Output of a DFT surrogate

Formula	Method	Remark	Result
Ta$_{0.7}$Zr$_{0.3}$O$_{2.35}$ on ML MoS$_2$	ML-r²SCAN with hybrid band edges	a learned potential made the glass; this method failed a lab check	electron barrier height 1.28 eV
Al$_3$Sc(111)/WC-terminated W$_2$C(110) stack	ML-r²SCAN+rVV10	this method failed a lab check	interfacial work of separation 3.63 J/m²